Calculated results with some random noise added

| crystal | space group | case | theory | remark | result |
|---|---|---|---|---|---|
| wurtzite ZnO | P63mc | N on O's site next to S on O's site | approximate HSE06 | N_O–S_O(+4) may not be converged; N_O–S_O can rearrange into a lower defect; the host may rearrange around N_O(+3) | fixed-charge binding energy (q = +4) 0.64 eV |
| silicon | - | N_i-O_i pair | approximate HSE06 | - | binding energy of the complex formed via N_i(+1) + O_i(0) → N_i–O_i(+1) 1.84 eV |